# Approximate values from a learned model for materials that may not exist (not simulated directly)

Calculations on Zr6AgBi2 (P-62m) with ML-r2SCAN yield a heat of formation with spin-orbit effects included of -0.29 eV/atom.
With ML-r2SCAN, we obtain for LaIr5Ga2 (Immm) a heat of formation with spin-orbit effects included of -0.46 eV/atom.